Ca$_3$PtAu intermetallic in Pmmn, #59 by ML-r2SCAN => ε$_2$ at 633 nm 10.4
Sr$_{14}$Sc$_2$Zn$_{12}$GaCu$_7$ in P$\bar{6}$m2, #187 by ML-r2SCAN => ε$_2$ at 633 nm 11.2
La$_3$ScNb$_3$Ga$_4$Sn$_2$ in P4/nmm, #129 by ML-r2SCAN => ε$_2$ at 633 nm 19.8
Zr2Ru3Al in P4/mmm by ML-r2SCAN => ε$_2$ at 633 nm 20.2
Mg$_4$In$_3$ intermetallic in P6$_3$/m, #176 by ML-r2SCAN => ε$_2$ at 633 nm 14.7
LaGa$_4$Ir$_2$ intermetallic in P$\bar{1}$, #2 by ML-r2SCAN => ε$_2$ at 633 nm 18.6
BaPdIn$_6$ intermetallic in P4/mmm, #123 by ML-r2SCAN => ε$_2$ at 633 nm 23.5
Mg$_2$Cu$_5$Mo$_3$ intermetallic in Pm$\bar{3}$n, #223 by ML-r2SCAN => ε$_2$ at 633 nm 26.0
Y$_3$Au$_4$Si$_4$ (yttrium gold silicide) in Immm, #71 by ML-r2SCAN => ε$_2$ at 633 nm 18.7
La$_2$NiTiS$_4$ (lanthanum nickel titanium sulfide) in Cmcm, #63 by ML-r2SCAN+rVV10 => ε$_2$ at 633 nm 8.5
Sc$_4$SnC$_2$S in P$\bar{6}$m2, #187 by ML-r2SCAN => ε$_2$ at 633 nm 14.3
La$_2$ZnInFe$_6$Co$_2$Sb$_2$ in Cm, #8 by ML-r2SCAN => ε$_2$ at 633 nm 19.0